Machine-learning estimates, not calculations

According to estimated hybrid DFT (HSE06), the lutetium-manganese pair (Lu_Hf–Mn_Hf) in baddeleyite-type hafnia has a binding energy of the complex for (Lu_Hf–Mn_Hf)^{2-} from Lu_Hf^{-} + Mn_Hf^{-} (energy cost of separating the pair) of -0.05 eV.